formula, space group, theory, surface energy [J/m2]
KSbO2(WO4)·H2O(100) surface, No. 14, ML-r2SCAN meta-GGA, 0.29
BaPd5Bi3(100) surface, No. 63, ML-r2SCAN meta-GGA, 0.71